Q: What does an ML model of a dielectric-dependent hybrid+SOC give for the junction between LaxY1−xGaO3 (x = 0.5) and BaTiO3, pseudomorphic on NdScO3(001) (remark: this method failed a lab check)?
A: The VBO (La0.5Y0.5GaO3 − BaTiO3) is -0.4 eV.